Machine-learning estimates, not calculations

Pm-3m LiTl (100)/Cmc21 SrBi2Ta2O9 (100) was studied in ML-r2SCAN+rVV10 (remark: this method failed a lab check: work of separation), where its work of separation equals 1.7 J/m².
Pm-3m LaCd (100)/Fm-3m LiF (100) was studied in ML-r2SCAN+rVV10 (remark: this method failed a lab check: work of separation), where its work of separation equals 0.4 J/m².
Within ML-r2SCAN+rVV10, I4/mmm NbGa3 (112)/R-3m SrSn2As2 (0001) is found to have a work of separation of 1.2 J/m².
Pm-3n Cr3Si (111)/R3m InSe (0001) was studied in ML-r2SCAN+rVV10 (remark: this method failed a lab check: work of separation), where its work of separation equals 1.8 J/m².
Fm-3m PbTe (110)/Cmcm CsCuO (110) was studied in ML-r2SCAN+rVV10, where its work of separation equals 0.3 J/m².
Within ML-r2SCAN+rVV10, Pa-3 CuS2(110) on P-421c Pd4Se(100) is found to have a work of separation of 2.5 J/m².
Within ML-r2SCAN+rVV10, Immm V3B4 (001)/Fd-3m YIr2 (110) is found to have a work of separation of 4.8 J/m².
Cmcm ScGe (010)/Pca21 ZrO2 (110) was studied in ML-r2SCAN+rVV10 (remark: this method failed a lab check: work of separation), where its work of separation equals 2.1 J/m².
Within ML-r2SCAN+rVV10, Pnma PtGe (001)/I-42m Cu2CdSnTe4 (101) (remark: this method failed a lab check: work of separation) is found to have a work of separation of 1.3 J/m².
Within ML-r2SCAN+rVV10, R-3 Pd20Te7(01-12) on I4/mmm TiAl3(001) is found to have a work of separation of 3.3 J/m².
Pmmn Cu3Al (100)/P-3c1 Mg4Nb2O9 (0001) was studied in ML-r2SCAN+rVV10 (remark: this method failed a lab check: work of separation), where its work of separation equals 0.8 J/m².
Within ML-r2SCAN+rVV10, I4/mmm In(001) on Pm-3m KHgF3(110) (remark: this method failed a lab check: work of separation) is found to have a work of separation of 1.5 J/m².